Crystal & Functional & Remark & Barrier height for holes going from the first layer to the second layer [eV] \\
\hline
SrZrₓHf₁₋ₓO₃ (x = 0.75)/PbZrₓTi₁₋ₓO₃ (x = 0.5) heterojunction, (001) orientation, at the in-plane lattice constant of Ba₀.₅Sr₀.₅HfO₃ & an ML model of a dielectric-dependent hybrid + SOC & this method failed a lab check & -1.33 \\
β-AlGaO₃/β-(AlₓIn₁₋ₓ)₂O₃ (x = 0.75) heterojunction, (001) orientation, at the in-plane lattice constant of β-LuScO₃ & an ML model of a dielectric-dependent hybrid + SOC & this method failed a lab check & 0.23 \\
β-AlₓIn₁₋ₓGaO₃ (x = 0.75)/β-InGaO₃ heterojunction, (001) orientation, at the in-plane lattice constant of β-Ga₂O₃ & an ML model of a dielectric-dependent hybrid + SOC & this method failed a lab check & -0.36 \\
SrₓPb₁₋ₓHfO₃ (x = 0.5)/CaTiO₃ heterojunction, (001) orientation, at the in-plane lattice constant of KNbO₃ & an ML model of a dielectric-dependent hybrid + SOC & this method failed a lab check & 0.71 \\
β-AlGaO₃/β-AlInₓGa₁₋ₓO₃ (x = 0.25) heterojunction, (001) orientation, at the in-plane lattice constant of β-Al₀.₅Ga₁.₅O₃ & an ML model of a dielectric-dependent hybrid + SOC & this method failed a lab check & -0.01 \\
β-(AlₓGa₁₋ₓ)₂O₃ (x = 0.25)/β-AlₓIn₁₋ₓGaO₃ (x = 0.5) heterojunction, (001) orientation, at the in-plane lattice constant of β-Al₁.₅Ga₀.₅O₃ & an ML model of a dielectric-dependent hybrid + SOC & this method failed a lab check & -0.33 \\
BaₓSr₁₋ₓZrO₃ (x = 0.5)/BaHfₓTi₁₋ₓO₃ (x = 0.75) heterojunction, (001) orientation, at the in-plane lattice constant of LaScO₃ & an ML model of a dielectric-dependent hybrid + SOC & this method failed a lab check & -0.25 \\
CaSnO₃/KTaₓSb₁₋ₓO₃ (x = 0.25) heterojunction, (001) orientation, at the in-plane lattice constant of Ba₀.₅Sr₀.₅Sn₀.₂₅Ti₀.₇₅O₃ & an ML model of a dielectric-dependent hybrid + SOC & this method failed a lab check & -0.23 \\
NaNbO₃/KTaO₃ heterojunction, (001) orientation, at the in-plane lattice constant of PbTiO₃ & an ML model of a dielectric-dependent hybrid + SOC & this method failed a lab check & 0.15 \\
BaₓSr₁₋ₓZrO₃ (x = 0.5)/YInO₃ heterojunction, (001) orientation, at the in-plane lattice constant of KNb₀.₂₅Sb₀.₇₅O₃ & an ML model of a dielectric-dependent hybrid + SOC & this method failed a lab check & -0.56 \\
β-Al1.5Ga0.5O3/β-Al0.75In0.5Ga0.75O3 on β-Ga2O3(−201) & an ML model of a dielectric-dependent hybrid + SOC & this method failed a lab check & -0.66 \\
LaScO3/SrHf0.25Ti0.75O3 on SrTiO3(001) & an ML model of a dielectric-dependent hybrid + SOC & this method failed a lab check & 0.05 \\